Estimates, from a fitted model

For each compound: ML-estimated refraction index; ML-estimated band gap [eV]; ML-estimated melting point [kelvin]; ML-estimated bulk modulus K [GPa]
Ca2LaCu2GaO7: 2.25, 1.85, 1774, 114